Within ML-r2SCAN, La9ScIn3SnIr4 (space group Pm) (remark: without LO-TO splitting) is found to have a maximum zone-center phonon frequency (no LO-TO splitting) of 178 cm-1.

C15H14O5S (space group P-1) was studied in ML-r2SCAN0 (remark: without LO-TO splitting), where its maximum zone-center phonon frequency (no LO-TO splitting) equals 3285 cm-1.

BaCaO2 (space group I41/amd) was studied in ML-r2SCAN (remark: without LO-TO splitting), where its maximum zone-center phonon frequency (no LO-TO splitting) equals 369 cm-1.

MnSn(PO4)2 (space group P21/m) was studied in ML-r2SCAN+U (remark: without LO-TO splitting), where its maximum zone-center phonon frequency (no LO-TO splitting) equals 1235 cm-1.

NiCr2O5 (space group P-6) was studied in ML-r2SCAN+U (remark: without LO-TO splitting), where its maximum zone-center phonon frequency (no LO-TO splitting) equals 754 cm-1.

AgSc2AsS6 (space group C2/c) was studied in ML-r2SCAN+rVV10 (remark: without LO-TO splitting), where its maximum zone-center phonon frequency (no LO-TO splitting) equals 390 cm-1.

AsI3 (arsenic(III) iodide) (space group R-3) was studied in ML-r2SCAN+rVV10 (remark: without LO-TO splitting), where its maximum zone-center phonon frequency (no LO-TO splitting) equals 203 cm-1.

MgMn3O7 (space group R-3) was studied in ML-r2SCAN+U (remark: without LO-TO splitting), where its maximum zone-center phonon frequency (no LO-TO splitting) equals 707 cm-1.